Task: estimate the ML-r²SCAN result for the neutral Se vacancy (V_Se) in CuSbSe [Pnma, orthorhombic] (Se-rich conditions).
Answer: unrelaxed E_form 2.77 eV

Task: estimate the ML-r²SCAN result for a neutral In vacancy in Zr19In8N7 [Fm-3m] (In-rich).
Answer: unrelaxed E_form 2.65 eV